Sr9As2Cd4O14 (space group C2/m), neutral Cd vacancy, Cd-rich by ML-DFT-r2SCAN => defect formation energy 0.55 eV
sodium niobium nitride (NaNbN2) (space group I-42d), neutral sodium vacancy defect (v_Na), Na-rich by ML-DFT-r2SCAN => defect formation energy 3.41 eV